ML-r²SCAN+rVV10 predicts that Cl₃C₃F₃(21-31) surface in R-3, No. 148 has a surface energy γ of 0.1 J/m².
ML-DFT-r2SCAN predicts that Rb₂La₂NiS₄O₁₄ in P-1, No. 2 has an E_form of -2.2 eV/atom.
ML-r²SCAN+rVV10 gives a Sc(0001) coating on B-ended ScB₂(11−21) (remark: this method failed a lab check) a W_sep of 4.8 J/m².
ML-r²SCAN+U predicts that La2Mn5Ni3Ag6O20 in P2/m has a shear modulus of elasticity of 57 GPa.
ML-r²SCAN+rVV10 gives the (101) surface of MgTlAs in P21/m an E_vac − E_VBM of 3.8 eV.
ML-DFT-r2SCAN gives Si₀.₈₁Mg₀.₁₆Al₀.₀₃Ox glass (remark: a learned potential made the glass) a per-atom formation energy of -2.9 eV/atom.
ML-DFT-r2SCAN predicts that SrMg₂ZrAl₂Zn₂Ge₃ in R-3m, No. 166 has an intrinsic resistivity at 300 K of 30 μΩ cm.
ML-DFT-r2SCAN gives Rh₂Ti in Fmmm, No. 69 a B0 of 226 GPa.
ML-r²SCAN+rVV10 with HSE06 band edges gives a Ge₄As₂Te₇(0001)/ZnSe(100) heterostructure, coincidence cell 2 a valence band offset Ev(Ge₄As₂Te₇) − Ev(ZnSe) of 0.5 eV.
ML-DD-r²SCANH with spin-orbit coupling gives Gd2MgO4 in P63/mmc an estimated bandgap of 5.7 eV.
ML-DD-r²SCANH with spin-orbit coupling predicts that MgInPSe in R3m, No. 160 has an estimated bandgap of 2.3 eV.
ML-r²SCAN+rVV10 with HSE06 band edges predicts that an AgScSe₂(10-10)/BaO₂H₂(001) heterostructure has a valence band offset Ev(AgScSe₂) − Ev(BaO₂H₂) of 2.4 eV.
ML-r²SCAN on a learned potential's paths predicts that V_Zn migration in Ba₂ZnO₃ in C2/c, No. 15 (ion charge: 2, path: the easiest) has a migration energy of 3.4 eV.
ML-r²SCAN+rVV10 with HSE06 band edges gives a BaO(100)/Ge₂ON₂(100) heterostructure, coincidence cell 2 a valence band offset Ev(BaO) − Ev(Ge₂ON₂) of 2.2 eV.
ML-r²SCAN with HSE06 band edges gives the InAs(001)–HfNi₂Si₂ interface (remark: this method failed a lab check) a Schottky barrier to the conduction band of -0.3 eV.
ML-DFT-r2SCAN gives Ag₂SnSe₃(010) surface in Imm2, No. 44 an E_vac − EF of 5.2 eV.
ML-DFT-HSE06 gives Cu3Mo4O9F9 in P-3 an estimated bandgap of 1.7 eV.
ML-r²SCAN+rVV10 with HSE06 band edges gives Ga₂AsP(100) [zincblende (110)] contacted by HfRu(100) (remark: this method failed a lab check) a Schottky barrier to the conduction band of 1.1 eV.
ML-r²SCAN+rVV10 with HSE06 band edges gives a Ba₂PCl(0001)/Cs₂SnCl₆(100) heterostructure a valence band offset Ev(Ba₂PCl) − Ev(Cs₂SnCl₆) of 3.2 eV.
ML-DFT-r2SCAN gives Sr₃ScP₃ in P2₁/c, No. 14 an ε_inf of 6.8.
ML-DFT-r2SCAN predicts that SrMgAu₄O₈ in I-4, No. 82 has an estimated bandgap of 1.8 eV.
ML-DFT-r2SCAN gives Ag and Si on each other's sites in ScAgSi₂ in Pnma, No. 62 (charge: 0) a total energy change on exchanging the positions of two nearby atoms of 1.1 eV.
ML-DFT-r2SCAN predicts that Ag5Au3S4 in P1 has an ε_inf of 8.
ML-DFT-PBEsol gives LaTh₂W₂C₅ in P-6m2, No. 187 an estimated bandgap of 0.0 eV.
ML-r²SCAN+rVV10 predicts that Te₀.₅₅Se₀.₂₅Si₀.₁₄Mg₀.₀₆ glass (remark: a learned potential made the glass) has a gravimetric density of 4.7 g/cm³.
ML-DFT-r2SCAN predicts that Mg2Rh4GaAl in P4/mmm has a shear modulus of elasticity of 95 GPa.
ML-r²SCAN+rVV10 predicts that the (0001) surface of LuAl2Te4 in R-3m has an E_vac − EF of 3.6 eV.
ML-DFT-r2SCAN gives a dilute Ru solute in alpha-Cr a dissolution energy from the elemental solute of 0.4 eV.
ML-DFT-r2SCAN gives La3Mg2Ge4 in R3m a ħω_p of 2.2 eV.
ML-r²SCAN+rVV10 predicts that amorphous Pb55Zr45 oxide (remark: a learned potential made the glass) has an energy of formation ΔEf of -2.5 eV/atom.
ML-DFT-r2SCAN gives NbVAs₄(11-21) surface in P6₂22, No. 180 an E_vac − EF of 4.7 eV.
ML-r²SCAN with hybrid band edges gives 4H-SiC with an a-Ge₀.₈Ti₀.₂O₁.₂₂N₀.₅₂ overlayer (remark: a learned potential made the glass; this method failed a lab check) a conduction band offset Ec(Ge₀.₈Ti₀.₂O₁.₂₂N₀.₅₂) − Ec(4H-SiC) of 0.1 eV.